Estimates only: a machine-learned model predicted what each named method would give, and no value below is a calculation or measurement. Some random noise has been added.

Using surrogate HSE06 hybrid DFT, we find that the pair binding energy for neutral defects (positive = bound) for a complex of a Hf monovacancy and Ni incorporated on the Si sublattice (V(Hf)–Ni(Si)) in zircon-type HfSiO4 is 1.8 eV.
The surrogate r2SCAN meta-GGA interface segregation energy (lowest-energy interface site minus semiconductor bulk site) for the Yb (fcc)/Si (110) heterointerface hosting the C interstitial (remark: an idealized interface) is -2.0 eV.
The value we adopt for the surrogate HSE06 hybrid DFT binding energy (positive if they attract) (between neutral defects) of Al on Ge's site next to La on Si's site in zinc-blende SiGe (F-43m, an ordered alloy) is 1.0 eV.
For one Zn atom in place of a host Si atom at the junction of V2H and Si (001) (remark: an idealized interface), surrogate r2SCAN meta-GGA gives the bulk-to-interface transfer energy (dopant energy at the best interface site minus that in the semiconductor) as -1.4 eV.
Surrogate r2SCAN meta-GGA puts the relaxed film-substrate work of separation for In2O3 (0001) (corundum type) covered first with N at a dose of 2.5e14 cm^-2 and then with Pt (001) (remark: not checked against measurements) at about 0.7 J/m².
Property: segregation energy (final minus initial energy as the dopant leaves the semiconductor interior for the best interface site); system: Be occupying one Ge site sitting between the TiSi2 (C54) film and the Ge (001) surface (remark: an idealized interface); surrogate r2SCAN meta-GGA value: about -1.69 eV.
The table lists the surrogate r2SCAN meta-GGA interface segregation energy (referenced to the dopant inside the semiconductor, negative if the best interface site attracts it) for the NiP3 (relaxed from COD 1526484)/Si (110) heterointerface hosting Ga at a site normally held by Si (remark: an idealized interface) as -0.8 eV.
Going by surrogate HSE06 hybrid DFT, the binding energy Eb (energy cost of separating the pair) for neutral defects for the Al_Ge-F_Ge associate in zinc-blende Si₀.₅Ge₀.₅ (ordered alloy phase) should be 1.1 eV.
The surrogate r2SCAN meta-GGA result for the work of separation after relaxation of the interface between In (101) and TiSi-terminated Mn5Si3-type Ti5Si3 (10-11) containing 3.3e14 atoms/cm² of B (remark: not checked against measurements) is about 1.7 J/m².
Using surrogate HSE06 hybrid DFT, we find that the association energy (neutral defects, positive if bound) for the Mn–Cr complex (Mnᵢ–Crᵢ) in 2H-molybdenum(IV) sulfide (P6₃/mmc) is about 1.45 eV.
The entry for Rh (111) deposited over 3.0e14 atoms/cm² of F on cubic perovskite-type KTaO3 (110) (remark: this method failed a lab check: a work of adhesion's change between two substrates) records the surrogate r2SCAN+rVV10 separation energy per unit area (after relaxation, impurity kept on the side that minimizes the energy) as about 1.8 J/m².
If surrogate r2SCAN+rVV10 is used for the K (110)/MnP-type PtSi (210) stack with Cl impurities at 6.5e14 cm⁻² between the layers (remark: this method has passed no lab check, and failed one on pairs that react), the resulting interfacial work of separation (both surfaces relaxed, impurity retained by the one that binds it more strongly) is 1.5 J/m².
According to surrogate HSE06 hybrid DFT, the binding energy (positive if they attract) (between neutral defects) for the B_{i}–Zn_{i} complex in diamond-cubic Ge (Fd-3m, no. 227) equals 2.0 eV.
Estimated relaxed work of separation (impurity left on the energetically preferred surface) for the V (110)/TiO2 (100) (rutile type) interface with P at a dose of 1.2e15 cm^-2 (remark: this method failed a lab check: a work of adhesion's change between two substrates) (surrogate r2SCAN+rVV10): about 0.30 J/m².
The surrogate HSE06 hybrid DFT value of the interstitial trapping energy for the defect in diamond-cubic Ge made by adding the Ag interstitial to a complex of one vacancy and one Te on adjoining lattice sites (remark: all defects neutral) is about 2.8 eV.
Note on P at a site normally held by Si in the interfacial region of WGe2 (MoSi2 type)/Si (001) (remark: an idealized interface): bulk-to-interface segregation energy with surrogate r2SCAN meta-GGA is -0.8 eV.
